Estimated by a model fitted to DFT

| Formula | Case | Theory | Kinetic barrier to long-range diffusion [eV] |
|---|---|---|---|
| quartz-type GeO2 | +3 state of B atom at an interstitial site | surrogate HSE06 | 0.87 |